Ra3In2MoO9 (space group P-3m1); ML-r2SCAN; hole eff. mass (c direction): 2.67 m_0
CsCdP (space group P4/nmm); ML-r²SCAN+rVV10; hole eff. mass (c direction): 7.0 m_0
Na4UMoO16 (space group I4/mmm); ML-r2SCAN; hole eff. mass (c direction): 11.5 m_0
CrO2F2 (space group Cc); ML-r²SCAN+rVV10; hole eff. mass (c direction): 9.6 m_0
TlRuF5 (space group C2/c); ML-r2SCAN; hole eff. mass (c direction): 2.17 m_0
MgZnTiSiO6 (space group Cmce); ML-r²SCAN+U; hole eff. mass (c direction): 3.1 m_0
Ba2BeBi2S4Br2O (space group P-1); ML-r2SCAN; hole eff. mass (c direction): 2.61 m_0
GaSb4F13 (space group I-4); ML-r2SCAN; hole eff. mass (c direction): 9.5 m_0